# Approximate values from a learned model for possibly hypothetical materials (not simulated directly)

Mg5Nb2Al (space group P6_3/mmc) | ML-r2SCAN | density: 3.5 g/cm^3
Pd6Sb2As (space group P-62m) | ML-r2SCAN | density: 10 g/cm^3
AuCuS2 (space group P63/mmc) | ML-r2SCAN | density: 7.1 g/cm^3
Y3WN5 (space group C2/c) | ML-r2SCAN | density: 6.4 g/cm^3
LiCaPtSb (space group F-43m) | ML-r2SCAN+rVV10 | density: 7.9 g/cm^3
Ni5Pd7 (space group C2/m) | ML-r2SCAN | density: 11 g/cm^3
ordered Na1.5Li1.5Ge (space group P6_3/mcm) | ML-r2SCAN | density: 2.4 g/cm^3
MgCu6Zn5 (space group Cmmm) | ML-r2SCAN | density: 7.9 g/cm^3
ScNb4Al4Ru4Pt3 (space group F-43m) | ML-r2SCAN | density: 10 g/cm^3
La2FCl5 (space group P2_12_12_1) | ML-r2SCAN+rVV10 | density: 4.0 g/cm^3
Sr4Zn3In (space group Pmm2) | ML-r2SCAN | density: 4.2 g/cm^3
Ag2HgSeI2 (space group Cmc2_1) | ML-rev-vdW-DF2 | density: 6.5 g/cm^3
Y3MgGa4 (space group P4/mmm) | ML-r2SCAN | density: 5.4 g/cm^3
MnCrP4O12 (space group R3) | ML-r2SCAN+rVV10 | density: 3.2 g/cm^3
BaMn4Al8 (space group I4/mmm) | ML-r2SCAN | density: 4.2 g/cm^3
Fr2MoO4 (space group C2/m) | ML-r2SCAN | density: 5.9 g/cm^3
Ba2NiAl (space group R3m) | ML-r2SCAN+rVV10 | density: 4.1 g/cm^3
CsK2Pd2Cl7 (space group I4/mmm) | ML-r2SCAN+rVV10 | density: 3.3 g/cm^3
Ba8Sr2Au (space group C2/m) | ML-r2SCAN | density: 3.8 g/cm^3
BiMn(PO4)2 (space group Imm2) | ML-r2SCAN | density: 4.9 g/cm^3
Re7B3 (space group P6_3mc) | ML-r2SCAN | density: 19 g/cm^3
AgSn4PdRu (space group Cmcm) | ML-r2SCAN | density: 8.8 g/cm^3
LuPdAl (space group P-62m) | ML-r2SCAN | density: 9.1 g/cm^3
Mn5Rh2 (space group C2/m) | ML-r2SCAN | density: 8.2 g/cm^3